Output of a DFT surrogate for possibly hypothetical materials (not first-principles results).

## V4NbTeP (P1)
ML-r2SCAN+rVV10 results
density of states at the Fermi energy: 0.572 per eV per atom

## Fe2Cu3MoPt2 (P-1)
ML-DFT (r2SCAN) results
density of states at the Fermi energy: 0.533 per eV per atom

## Mo3S3Cl (R-3)
ML-DFT (r2SCAN) results
density of states at the Fermi energy: 0.603 per eV per atom

## Y2CoRuGa2 (P-4m2)
ML-DFT (r2SCAN) results
density of states at the Fermi energy: 0.575 per eV per atom

## Pr-Rh-Cu compound Pr4Rh2Cu (Pbam)
ML-DFT (r2SCAN) results
density of states at the Fermi energy: 0.71 per eV per atom

## Hf-Rh-Ti compound HfRhTi2 (Cmcm)
ML-DFT (r2SCAN) results
density of states at the Fermi energy: 0.82 per eV per atom

## La-Mg-Ag compound La2Mg2Ag15 (Cmm2)
ML-DFT (r2SCAN) results
density of states at the Fermi energy: 0.446 per eV per atom

## Au-Ti-Ir compound Au5Ti5Ir2 (C2/m)
ML-DFT (r2SCAN) results
density of states at the Fermi energy: 0.595 per eV per atom

## zinc zirconium oxide ZnZr8O4 (I4/m)
ML-DFT (r2SCAN) results
density of states at the Fermi energy: 0.485 per eV per atom

## CuPSe (P4/mmm)
ML-r2SCAN+rVV10 results
density of states at the Fermi energy: 0.332 per eV per atom

## Nb4MgGeC2 (P-6m2)
ML-DFT (r2SCAN) results
density of states at the Fermi energy: 0.434 per eV per atom

## Ca2HfAgGe3SbRh4 (P4/nmm)
ML-DFT (r2SCAN) results
density of states at the Fermi energy: 0.418 per eV per atom